Estimated by a model fitted to DFT

Within surrogate DFT-r2SCAN, B migration by the interstitial mechanism in ZrO2 in P42/nmc (tetragonal, charge -1) is found to have a migration barrier of 1.62 eV.
Diffusion of interstitial Pt in rhombohedral LaAlO3 (neutral) was studied in ML-predicted DFT-HSE06, where its migration barrier equals 1.61 eV.
Within surrogate DFT-HSE06, N migration by the interstitial mechanism in Al2O3 in R-3c (corundum, charge +1) is found to have a migration barrier of 2.94 eV.
Within surrogate DFT-r2SCAN, vacancy-assisted diffusion of substitutional Cl on N sites in zinc-blende BN (+1 charge state) is found to have a migration barrier of 7.44 eV.
Within ML-predicted DFT-r2SCAN, diffusion of interstitial C in Si (-1 charge state) is found to have a migration barrier of 0.54 eV.
Within ML-DFT-r2SCAN, diffusion of interstitial Pd in bulk 2H-WSe2 (neutral) is found to have a migration barrier of 1.03 eV.
Diffusion of interstitial Sn in ZnTe (+1 charge state) was studied in ML-predicted DFT-r2SCAN, where its migration barrier equals 0.78 eV.
Within ML-DFT-r2SCAN, diffusion of interstitial Br in rutile SnO2 (-1 charge state) is found to have a migration barrier of 0.39 eV.
Within ML-predicted DFT-HSE06, Au migration by the vacancy mechanism in SiC in P63mc (4H, on Si's site, paired with a vacancy of Si, charge -1) is found to have a migration barrier of 4.59 eV.
Within surrogate DFT-r2SCAN, diffusion of interstitial I in hexagonal La2O3 (+1 charge state) is found to have a migration barrier of 0.94 eV.
Diffusion of interstitial Br in zinc-blende ZnS (-1 charge state) was studied in ML-estimated DFT-r2SCAN, where its migration barrier equals 0.72 eV.
Within ML-DFT-r2SCAN, diffusion of interstitial Br in anatase TiO2 (+3 charge state) is found to have a migration barrier of 1.27 eV.
Within ML-estimated DFT-r2SCAN, diffusion of interstitial In in garnet Y3Al5O12 (+3 charge state) is found to have a migration barrier of 1.12 eV.
Diffusion of interstitial C in cuprite Cu2O (-2 charge state) was studied in estimated DFT-r2SCAN, where its migration barrier equals 1.14 eV.
Within ML-predicted DFT-HSE06, Nb migration by the interstitial mechanism in HfSiO4 in I41/amd (zircon-type, charge +2) is found to have a migration barrier of 0.54 eV.
Diffusion of interstitial Pt in wurtzite BeO (+2 charge state) was studied in ML-predicted DFT-r2SCAN, where its migration barrier equals 1.65 eV.